Estimates, from a fitted model

# ML-estimated band gap [eV]; ML-estimated Debye temperature [kelvin]
Mn2VO3(AsO4) = 2.2 417
In0.83Sn0.93Bi1.99S0.1Te4.9 = 0.34 151
PrN7O19 = 3.9 261
CsFeI3 [I4/mmm] = 2.4 109
Sb1.2As0.8S3 = 1.9 208
BSi0.2P0.8 = 2.2 925